Values estimated by a neural network for possibly hypothetical materials (not calculations)

I4/mmm Sr4As2O(101) on C2/m In2Ge2O7(010) was studied in ML-r²SCAN+rVV10 with HSE06 band edges, where its E$_v$(Sr$_4$As$_2$O) - E$_v$(In$_2$Ge$_2$O$_7$) equals 3.38 eV.
Within ML-r²SCAN+rVV10 with HSE06 band edges, ruthenium diantimonide (010) (Pnnm) grown on zinc tin arsenide (100) (I-42d) is found to have an E$_v$(RuSb$_2$) - E$_v$(ZnSnAs$_2$) of -0.24 eV.
potassium lanthanum sulfide (10-14) (R-3m) grown on indium arsenide (100) (F-43m), coincidence cell 2 was studied in ML-r²SCAN+rVV10 with HSE06 band edges, where its E$_v$(KLaS$_2$) - E$_v$(InAs) equals -1.91 eV.
NbBO$_4$(100) (I4$_1$/amd) grown on gallium arsenide (110) (F-43m) was studied in ML-r²SCAN+rVV10 with HSE06 band edges, where its E$_v$(NbBO$_4$) - E$_v$(GaAs) equals -3.37 eV.